Properties predicted by machine learning for real and hypothetical materials (not first-principles results).

[ML-r2SCAN+rVV10] VBS4 (No. 2): electron effective mass = 3 electron masses
[ML-r2SCAN+rVV10] HfDy2S5 (No. 62): shear modulus = 53 GPa
[ML-r²SCAN] largely disordered Hf3La gate on a-ZrO2 (remark: a learned potential made the glass; this method failed a lab check): effective work function = 3.5 eV
[ML-r²SCAN] FeGa4MgSe3S5 (No. 166), (0001) surface plane: ionization energy = 4.3 eV
[ML-r2SCAN+U] Bi2CrLaO6 (No. 5): shear modulus = 40 GPa
[ML-r2SCAN+rVV10] amorphous Sc86B14 (ρ = 3.365 g/cm³) (remark: a learned potential made the glass): Young's modulus = 138 GPa
[ML-r²SCAN] InCu5La12 (No. 71): formation energy = -0.2 eV per atom
[ML-r2SCAN+rVV10] 2L-Nb2AgS4 (remark: this method failed a lab check): work of separation = 0.41 J/m²